Provenance: each value below was estimated by a machine-learned model emulating the named method, and none was calculated or measured. Some random noise has been added.

In surrogate r2SCAN+rVV10, the interfacial work of separation (both surfaces relaxed, impurity retained by the one that binds it more strongly) associated with an overlayer of Na(110) on Ti-ended Ti5Si3(10-11) (Mn5Si3 structure) with Al at 9.0 atoms per nm² at the buried interface (remark: this method has passed no lab check, and failed one on pairs that react) is about 0.9 J/m2.
In the case of a film of Pt(111) on corundum-type Al2O3(0001) with F at an areal density of 8.9 nm^-2 at the interface (remark: not checked against measurements), the work of separation from surrogate r2SCAN is 1.6 J/m².
For a film of Ru(0001) on B-ended ScB2(11-21) (aluminium diboride structure) with an amount of H equivalent to 0.20 ML at the interface (remark: this method has passed no lab check, and failed one on pairs that react), surrogate r2SCAN+rVV10 gives the interfacial work of separation as 4.2 J/m².
For Nb(110)/ilmenite-type MgTiO3(10-14) with 0.89 ML of Mn between film and substrate (remark: not checked against measurements), the relaxed work of separation (cost per unit area of detaching the film, with the impurity on the more favourable face) at the surrogate r2SCAN level of theory is 1.65 J/m2.
System: Cu(111) on Ti-ended TiB2(0001) (aluminium diboride structure) with 9.8e14 atoms/cm² of Cr between them (remark: not checked against measurements); functional: surrogate r2SCAN; work of adhesion (energy per area to part the interface into relaxed surfaces, leaving the impurity where the energy is lower): about 3.2 J/m2.
